Estimated by a model fitted to DFT

| Formula | Functional | Remark | Ideal work of separation [J/m²] |
|---|---|---|---|
| WC-type MoP(10-11)/tetragonal TiAlN2(001) [rock salt (100)] interface | surrogate r2SCAN+rVV10 | - | 2.95 |
| tetragonal Nb3B2(100)/fcc Au(100) interface | surrogate r2SCAN+rVV10 | - | 3.62 |
| Pm-3m ThTe(110) on Im-3m V(110) | surrogate r2SCAN+rVV10 | - | 2.72 |
| Au(111) on Ti2N(110) (anti-rutile structure) | surrogate r2SCAN+rVV10 | this method has passed no lab check, and failed one on pairs that react | 3.34 |
| β′-NbRu(110)/tetragonal Ta2Ni(110) interface | surrogate r2SCAN+rVV10 | - | 5.45 |
| trigonal Te(10-10)/α-GaGeTe(0001) interface | surrogate r2SCAN+rVV10 | - | 0.24 |
| Fm-3m Ir(111) on Ccce AuSn4(010) | surrogate r2SCAN+rVV10 | - | 2.89 |
| tetragonal Cr5B3(112)/orthorhombic RuB2(001) interface | surrogate r2SCAN+rVV10 | - | 4.74 |